Estimated by a model fitted to DFT

ML-r2SCAN+rVV10 predicts that Cu2SnTe3(101) (Imm2)/PdCoO2(01-12) (R-3m) has a W_sep of 1.04 J/m².
ML-r2SCAN+rVV10 gives Co(0001) bonded to C-terminated antiperovskite-structured Ti3AlC(001) (remark: this method has passed no lab check, and failed one on pairs that react) a W_sep of 3.8 J/m².
ML-r2SCAN+rVV10 gives GaP(100) (F-43m)/PbSb2O6(10-12) (P-31m) a W_sep of 1.96 J/m².
ML-r2SCAN+rVV10 predicts that TiB(001) (Pnma)/ScNiSb(100) (F-43m) (remark: this method failed a lab check: work of separation) has a W_sep of 3.65 J/m².
ML-r2SCAN+rVV10 gives MgRh2O4(110) (Fd-3m)/KDyS2(10-14) (R-3m) a W_sep of 1.64 J/m².
ML-r2SCAN+rVV10 gives CoAl(110) bonded to rhenium diboride-structured ReB2(10−10) (remark: this method has passed no lab check, and failed one on pairs that react) a W_sep of 4.48 J/m².
ML-r2SCAN+rVV10 gives MoSi2(110) (I4/mmm)/CdSe(111)A (F-43m) (remark: this method failed a lab check: work of separation) a W_sep of 1.18 J/m².
ML-r2SCAN+rVV10 gives Ca(001) on ZrO2(110) (polar orthorhombic hafnia structure) (remark: this method failed a lab check: a work of adhesion's change between two substrates) a W_sep of 1.67 J/m².
ML-r2SCAN+rVV10 gives AuSn4(001) (Ccce)/InF3(01-12) (R-3c) (remark: this method failed a lab check: work of separation) a W_sep of 0.65 J/m².
ML-r2SCAN+rVV10 gives Ta3Al2C(100) (P4132)/YAg(100) (Pm-3m) a W_sep of 3.45 J/m².
ML-r2SCAN+rVV10 predicts that RuSb2(101) (Pnnm)/Ba2ZrS4(001) (I4/mmm) has a W_sep of 0.89 J/m².
ML-r2SCAN+rVV10 predicts that Pd5B2(100) (C2/c)/BiTaO4(010) (Pnna) (remark: this method failed a lab check: work of separation) has a W_sep of 1.37 J/m².